1. tetragonal BaTl2Se4 [#125], temperature: 300 K: ML-r2SCAN+rVV10 monoisotopic lattice thermal conductivity 0.94 W m⁻¹ K⁻¹
2. monoclinic Rb5AuO4 [#12], temperature: 300 K: ML-DFT-r2SCAN monoisotopic lattice thermal conductivity 1.51 W m⁻¹ K⁻¹
3. hexagonal Ba4CuAsS3 [#194], temperature: 300 K: ML-DFT-r2SCAN monoisotopic lattice thermal conductivity 2.07 W m⁻¹ K⁻¹
4. triclinic SrMn8VO2F16 [#2], temperature: 300 K: ML-r2SCAN+U monoisotopic lattice thermal conductivity 2.19 W m⁻¹ K⁻¹
5. Mg3Zn2Si5N10 [C2/m], temperature: 300: ML-DFT-r2SCAN κL (avg., isotopically pure, 300 K, r2SCAN-BTE) 16.5 W m⁻¹ K⁻¹
6. monoclinic BaNaEuGe5O13 [#15], temperature: 300 K: ML-DFT-r2SCAN monoisotopic lattice thermal conductivity 2.02 W m⁻¹ K⁻¹
7. orthorhombic Sc3In3Te9S2 [#55], temperature: 300 K: ML-DFT-r2SCAN monoisotopic lattice thermal conductivity 1.05 W m⁻¹ K⁻¹
8. monoclinic MgSnO3 [#15], temperature: 300 K: ML-DFT-r2SCAN monoisotopic lattice thermal conductivity 12.9 W m⁻¹ K⁻¹
9. triclinic Na2SrBi2Ta4O15 [#1]: ML-DFT-r2SCAN κL (avg., isotopically pure, 300 K, r2SCAN-BTE) 1.59 W m⁻¹ K⁻¹
10. monoclinic SrCaSn(PO4)2 [#11]: ML-DFT-r2SCAN κL (avg., isotopically pure, 300 K, r2SCAN-BTE) 1.40 W m⁻¹ K⁻¹
11. rhombohedral Sr2LiCF11 [#148], temperature: 300 K: ML-DFT-r2SCAN monoisotopic lattice thermal conductivity 0.89 W m⁻¹ K⁻¹
12. trigonal MgNi9O10 [#157], temperature: 300 K: ML-r2SCAN+U monoisotopic lattice thermal conductivity 25.0 W m⁻¹ K⁻¹